Approximate values: calculated results with some random noise added.

System: a TiN contact on InAlAs$_{2}$ (110) (remark: this method failed a lab check: a barrier's change between two contacts on one III–V crystal; this method failed a lab check: a barrier's change between two nitrides or other such compounds on Si or Ge); functional: approximate r²SCAN with HSE06 band edges; electron barrier: 0.26 eV.
The approximate HSE06 number for the binding energy (positive if they attract) (between neutral defects) of H$_\text{i}$-P$_\text{Si}$ in 4H-SiC (P6$_{3}$mc, no. 186) is 2.3 eV.
For H$_\text{i}$-Zr$_\text{Ga}$ in β-Ga$_{2}$O$_{3}$ (C2/m, no. 12), the approximate HSE06 binding energy (positive if they attract) (between neutral defects) is about 0.27 eV.
The migration barrier (in all three dimensions) that approximate r2SCAN assigns to F$_\text{i}$ diffusion in bixbyite Sc$_{2}$O$_{3}$ (Ia$\bar{3}$, no. 206, charge state -1) is about 1.7 eV.
If approximate HSE06 is used for the AlAs/GaAs(001) heterostructure with an interfacial As atom replaced by N (1.56×10¹⁴ per cm²), the resulting segregation energy (from the interior of GaAs) is about -1.23 eV.
Entry for F on O's site next to a vacancy of La in hexagonal La2O3 (P-3m1) (remark: the host may rearrange around F_O–v_La(0); F_O–v_La can rearrange into a lower defect; a level of F_O(0) may be missing; the host may rearrange around v_La(0)): approximate HSE06 binding energy (positive if they attract) (between neutral defects) = 4.68 eV.
Checked the approximate r²SCAN+rVV10 with HSE06 band edges valence offset (film less substrate) for a film of SnSe (010) [Cmcm] on LiRhO$_{2}$ (10$\bar{1}$4) [R$\bar{3}$m] and got 1.37 eV.
